ML estimates for known or invented materials (not simulated directly):

Crystal & Theory & Unrelaxed work of separation [J/m²] \\
\hline
1L HfS$_{2}$ in contact with Cr(100) & ML-r²SCAN+rVV10 & 3.3 \\
monolayer HfSe2 on Ga(010) & ML-r²SCAN+rVV10 & 0.6 \\